Estimated by a model fitted to DFT

Calculations on Fm-3m Ag(111) on Fd-3m HfW2(111) with ML-r²SCAN+rVV10 yield a work of separation of 3.2 J/m². Calculations on Ti(0001) on a Pd-terminated PdCoO2(0001) substrate with ML-r²SCAN+rVV10 (remark: this method has passed no lab check, and failed one on pairs that react) yield a work of separation of 6.6 J/m². Calculations on MgCu2-type HfMo2(111) on cubic YZn(100) with ML-r²SCAN+rVV10 yield a work of separation of 3.8 J/m². Calculations on cubic Nb3Ge(111) on trigonal SnS2(0001) with ML-r²SCAN+rVV10 (remark: this method failed a lab check: work of separation) yield a work of separation of 3.5 J/m². Calculations on cubic ZrN(100) on tetragonal TmOI(001) with ML-r²SCAN+rVV10 (remark: this method failed a lab check: work of separation) yield a work of separation of 0.8 J/m². With ML-r²SCAN+rVV10, we obtain for hexagonal CuS(0001) on B1 NdSb(100) a work of separation of 1.5 J/m². With ML-r²SCAN+rVV10, we obtain for Fd-3m LaRu2(100) on Cmcm SnSe(010) (remark: this method failed a lab check: work of separation) a work of separation of 1.7 J/m². With ML-r²SCAN+rVV10, we obtain for Cmcm YGe3(010) on Fm-3m Rh(111) a work of separation of 4.2 J/m². With ML-r²SCAN+rVV10, we obtain for orthorhombic CrB(021) on A15 W(110) a work of separation of 6.4 J/m². With ML-r²SCAN+rVV10, we obtain for rhombohedral Ti5Al2C3(0001) on cubic Nb3Sn(100) a work of separation of 3.9 J/m². With ML-r²SCAN+rVV10, we obtain for tetragonal TaAs(101) on cubic PbS(110) (remark: this method failed a lab check: work of separation) a work of separation of 1 J/m². Calculations on face-centered cubic Au(100) on β-Ta2N(0001) with ML-r²SCAN+rVV10 yield a work of separation of 4.7 J/m². Calculations on NaCl-type GdSb(100) on β-Co(111) with ML-r²SCAN+rVV10 yield a work of separation of 2.6 J/m². With ML-r²SCAN+rVV10, we obtain for hexagonal Sc2O2S(0001) on β-Li3Sb(111) a work of separation of 0.7 J/m². With ML-r²SCAN+rVV10, we obtain for Pm-3m HoMg(100) on Pnma YScO3(100) (remark: this method failed a lab check: work of separation) a work of separation of 1.9 J/m². Calculations on cubic LaRh2(111) on trigonal Co2AlSi2(11-20) with ML-r²SCAN+rVV10 yield a work of separation of 2.7 J/m². Calculations on Fd-3m YNi2(100) on R-3c GaF3(01-12) with ML-r²SCAN+rVV10 (remark: this method failed a lab check: work of separation) yield a work of separation of 3.1 J/m². Calculations on WC-type ZrTe(11-20) on orthorhombic SrSnO3(010) with ML-r²SCAN+rVV10 (remark: this method failed a lab check: work of separation) yield a work of separation of 2.3 J/m². With ML-r²SCAN+rVV10, we obtain for Be(0001) on a SnO2(101) substrate (remark: this method failed a lab check: a work of adhesion's change between two substrates) a work of separation of 2.8 J/m². Calculations on P6/mmm MgB2(10-10) on P21212 As2SO6(001) with ML-r²SCAN+rVV10 (remark: this method failed a lab check: work of separation) yield a work of separation of 1.1 J/m². With ML-r²SCAN+rVV10, we obtain for cubic Ge(110) on tetragonal SrAu2O4(110) a work of separation of 2.6 J/m². With ML-r²SCAN+rVV10, we obtain for P63/m Si3N4(10-10) on Pnma Ca2Ge(001) a work of separation of 2.8 J/m². Calculations on CoAl(110) on a MgF2(110) substrate with ML-r²SCAN+rVV10 (remark: this method failed a lab check: a work of adhesion's change between two substrates) yield a work of separation of 0.6 J/m². With ML-r²SCAN+rVV10, we obtain for Fm-3m Pt(100) on P4/nmm PrOCl(001) (remark: this method failed a lab check: work of separation) a work of separation of 0.9 J/m².